Machine-learning estimates, not calculations

compound  space group  case  method  remark  transition level above valence band (+1/0) [eV]
o-HfO2  Pca21  Cu_i defect in the first coordination shell of the Cr interstitial  ML-predicted HSE06  shallow levels aren't counted  4.73